the YNi₃/3C-SiC (100) contact was studied in ML-r²SCAN, where its interface energy equals 1.27 J/m².
amorphous Si0.7Tm0.3O1.85 on 4H-SiC was studied in ML-r2SCAN with hybrid band edges (remark: a learned potential made the glass; this method failed a lab check; 4f levels left out), where its electron barrier equals 2.05 eV.
BaMnRhF7 [Cc] (at 300 K) was studied in ML-r2SCAN+U, where its isotopically pure lattice thermal conductivity equals 1.12 W/(m K).
Within ML-r2SCAN+U, FeSr₂S₃ [No. 71] is found to have a shear modulus of 32.8 GPa.